Rough figures, taken from calculations and perturbed at random

The Va_{C}-Va_{C} complex in 4H-SiC was studied in approximate hybrid DFT (HSE06), where its E_b (positive means attraction) for p-type limit, E_F = E_v equals -1.72 eV.

Within approximate hybrid DFT (HSE06), the Li_{Zn}-Mg_{Zn} complex in monoclinic InGaZnO₄ [No. 10] (chemically ordered alloy) is found to have an E_b (positive means attraction) for Li_{Zn} (q = -1) + Mg_{Zn} (q = 0) ⇌ (Li_{Zn}-Mg_{Zn}) (q = -1) of 0.17 eV.

Within approximate hybrid DFT (HSE06), the Ca_{Al}-Sc_{Al} complex in AlN is found to have an E_b (positive means attraction) for Ca_{Al} (q = -1) + Sc_{Al} (q = 0) ⇌ (Ca_{Al}-Sc_{Al}) (q = -1) of -0.26 eV.

Within approximate hybrid DFT (HSE06), the Ta_{W}-Va_{W} complex in 2H-WSe₂ is found to have an E_b (positive means attraction) for Ta_{W} (q = -1) + Va_{W} (q = 0) ⇌ (Ta_{W}-Va_{W}) (q = -1) of 0.75 eV.

Within approximate hybrid DFT (HSE06), the Mg_{Hf}-Cuᵢ complex in baddeleyite-type HfO₂ is found to have an E_b (positive means attraction) for Mg_{Hf} (q = -2) + Cuᵢ (q = +2) ⇌ (Mg_{Hf}-Cuᵢ) (q = 0) of 1.71 eV.

Within approximate hybrid DFT (HSE06), the S_{Si}-Sb_{Si} complex in Si is found to have an E_b (positive means attraction) for S_{Si} (q = 0) + Sb_{Si} (q = +1) + e⁻ ⇌ (S_{Si}-Sb_{Si}) (q = 0) of 0.98 eV.

The Mg_{In}-Va_{O} complex in c-In₂O₃ was studied in approximate hybrid DFT (HSE06), where its E_b (positive means attraction) for E_F = E_v + E_g/2 equals 1.7 eV.

Within approximate hybrid DFT (HSE06), the Mg_{Hf}-Ti_{Hf} complex in monoclinic HfZrO₄ [No. 7] (chemically ordered alloy) (remark: the host may rearrange around Mg_Hf(0)) is found to have an E_b (positive means attraction) for neutral defects of 0.19 eV.